| compound | method | remark | result |
|---|---|---|---|
| GaAs0.75P0.25/Al0.4375Ga0.5625As on GaAs(001) | ML-HSE06 + spin-orbit coupling | this method failed a lab check | ΔE$_v$ (GaAs$_{0.75}$P$_{0.25}$ relative to Al$_{0.4375}$Ga$_{0.5625}$As) 0.2 eV |
| ZnS$_{1-x}$Se$_x$ (x = 0.875)/InAs$_{1-x}$P$_x$ (x = 0.8125) interface, (001) orientation, at the in-plane lattice constant of Ge | ML-HSE06 + spin-orbit coupling | this method failed a lab check | ΔE$_v$ (ZnS$_{0.125}$Se$_{0.875}$ relative to InAs$_{0.1875}$P$_{0.8125}$) -0.7 eV |